According to ML-r2SCAN, NaInHgF₆ (P4₂nm, No. 102) has a hole effective mass mh* in the (001) plane of 3.4 m_e.
According to ML-r2SCAN, NbAcOsO₆ (P312, No. 149) has a hole effective mass mh* in the (001) plane of 3.6 m_e.
At the ML-r2SCAN level, CdInBS₄ (I4̄, No. 82) shows a hole effective mass mh* in the (001) plane of 1.42 m_e.
At the ML-r2SCAN+rVV10 level, Fr₂Sr₆Po₃Cl₁₄ (P3̄m1, No. 164) shows a hole effective mass mh* in the (001) plane of 2.20 m_e.
At the ML-r2SCAN+rVV10 level, MgSe₂O₆F₂ (P3̄, No. 147) shows a hole effective mass mh* in the (001) plane of 7.6 m_e.
According to ML-r2SCAN+U, CdCrO₂ (R3̄m, No. 166) has a hole effective mass mh* in the (001) plane of 1.14 m_e.
At the ML-r2SCAN level, Li₃YSe₃ (R3̄, No. 148) shows a hole effective mass mh* in the (001) plane of 1.34 m_e.
At the ML-r2SCAN level, Nb₄Co₅Sn₅ (I4̄, No. 82) shows a hole effective mass mh* in the (001) plane of 2.83 m_e.
According to ML-r2SCAN, La₃YZr₄O₁₄ (R3̄m, No. 166) has a hole effective mass mh* in the (001) plane of 1.82 m_e.
According to ML-r2SCAN, Mg₃O₂(SO₄) (P3₁, No. 144) has a hole effective mass mh* in the (001) plane of 12.5 m_e.
At the ML-r2SCAN level, HgZnS2 (R3m) shows a hole effective mass mh* in the (001) plane of 0.58 m_e.
According to ML-r2SCAN, SrAsTeO6 (P-31c) has a hole effective mass mh* in the (001) plane of 5.1 m_e.
According to ML-r2SCAN+U, YbCoO₃ (P6₃cm, No. 185) has a hole effective mass mh* in the (001) plane of 9.1 m_e.
At the ML-r2SCAN level, Na₄CeThTi₃O₁₂ (P4₂nm, No. 102) shows a hole effective mass mh* in the (001) plane of 2.06 m_e.
At the ML-r2SCAN level, Ag₈TeCl₆ (R3̄, No. 148) shows a hole effective mass mh* in the (001) plane of 2.00 m_e.
According to ML-r2SCAN+rVV10, K4LaAc3S8 (R-3m) has a hole effective mass mh* in the (001) plane of 1.54 m_e.
According to ML-r2SCAN, CuMnO3 (R-3) has a hole effective mass mh* in the (001) plane of 2.88 m_e.
According to ML-r2SCAN, ZrTa(VO₄)₃ (R3c, No. 161) has a hole effective mass mh* in the (001) plane of 5.2 m_e.
According to ML-r2SCAN, Nb₄Ni₅Sn₅ (I4̄, No. 82) has a hole effective mass mh* in the (001) plane of 2.01 m_e.
According to ML-r2SCAN+rVV10, Ca₂TeS (R3̄m, No. 166) has a hole effective mass mh* in the (001) plane of 0.50 m_e.
According to ML-r2SCAN+rVV10, La₂GeH₂Ru₃I₉ (P3̄m1, No. 164) has a hole effective mass mh* in the (001) plane of 3.3 m_e.
At the ML-r2SCAN level, Tb2O2(SO4) (I-42m) shows a hole effective mass mh* in the (001) plane of 2.83 m_e.
According to ML-r2SCAN+U, SmZnO₃ (P6₃cm, No. 185) has a hole effective mass mh* in the (001) plane of 4.9 m_e.
According to ML-r2SCAN, BiSc₃(BO₃)₄ (R3̄, No. 148) has a hole effective mass mh* in the (001) plane of 2.22 m_e.
At the ML-r2SCAN+U+rVV10 level, NiBr2 (R-3m) shows a hole effective mass mh* in the (001) plane of 1.32 m_e.
According to ML-r2SCAN+rVV10, K2MgI2Cl2 (I4/mmm) has a hole effective mass mh* in the (001) plane of 1.64 m_e.
According to ML-r2SCAN+rVV10, Nd₂SnAt₂ (R3̄m, No. 166) has a hole effective mass mh* in the (001) plane of 0.58 m_e.
At the ML-r2SCAN+rVV10 level, Rb₂K₂CaSb₂ (R3̄m, No. 166) shows a hole effective mass mh* in the (001) plane of 3.4 m_e.
According to ML-r2SCAN, K₃LiW₂O₈ (P3̄m1, No. 164) has a hole effective mass mh* in the (001) plane of 6.4 m_e.
At the ML-r2SCAN+rVV10 level, Te₂S₂F₇ (P4/n, No. 85) shows a hole effective mass mh* in the (001) plane of 8.3 m_e.
According to ML-r2SCAN+U, RbCa2Cr2F11 (I4/mmm) has a hole effective mass mh* in the (001) plane of 23.2 m_e.
According to ML-r2SCAN+U, AlVZrO₆ (P3̄1c, No. 163) has a hole effective mass mh* in the (001) plane of 3.07 m_e.